These calculated values have been blurred a little, so none is exact

monoclinic Ga2O3, nitrogen substituting for oxygen paired with substitutional zinc on the gallium sublattice / approximate HSE06 (remark: the host may rearrange around N_O–Zn_Ga(+4)) / position of the +4/+3 level above the VBM: 0.16 eV